Properties predicted by machine learning for real and hypothetical materials:

Calculations on an As (0001) contact to 1L BiOI with ML-r²SCAN+rVV10 with HSE06 band edges (remark: this method failed a lab check) yield a Schottky barrier Φn of -0.18 eV. With ML-r²SCANh, we obtain for Gd2Zr2O7 [Fd-3m] a static k value of 39.6. With ML-r²SCAN, we obtain for a neutral Mg vacancy in KMgBi [Pnma] (Mg-rich) a formation enthalpy of 1.89 eV. With ML-HSE06 + SOC, we obtain for the junction between Si1−xGex (x = 0.96875) and Si1−xGex (x = 0.78125), (001) orientation, at the in-plane lattice constant of Si (remark: this method failed a lab check) a conduction-band offset (second layer minus the first layer) of -0.09 eV.